# Estimates from a network trained on simulations for real and hypothetical materials (not calculations)

ML-DFT-r2SCAN gives a (100) slab of Ti2TaSb [I213] a surface energy per unit area of 1.81 J m-2.
ML-r2SCAN+D4 gives a (201) slab of CuScSnS3 [Pnma] a surface energy per unit area of 0.50 J m-2.
ML-DFT-r2SCAN gives a (24-1) slab of AgScSi2O6 [C2/c] a surface energy per unit area of 0.99 J m-2.
ML-DFT-r2SCAN predicts that a (10-1) slab of Tl3Ca4O9 [C2/m] has a surface energy per unit area of 0.76 J m-2.